Estimates for ideal, clean interfaces

crystal & method & remark & interface separation energy [J/m²] \\
\hline
Mg$_2$Sn(110) covered by tetragonal MoO$_2$(100) & estimated r²SCAN+rVV10 & this method failed a lab check: work of separation & 1.7 \\
Y$_2$C$_3$(100) covered by Nb$_4$AlC$_3$(0001) & estimated r²SCAN+rVV10 & - & 2.87 \\